Learned estimates of DFT results.

crystal  symmetry  method  transverse sound speed [km/s]
La4IrAl  F-43m  ML-r2SCAN  1.59
AgCuNi2F8  C2/m  ML-r2SCAN+U  2.42